- amorphous P75B8Ti8Zr9: ML-DFT-r2SCAN (remark: a learned potential made the glass) density 3.84 g/cm³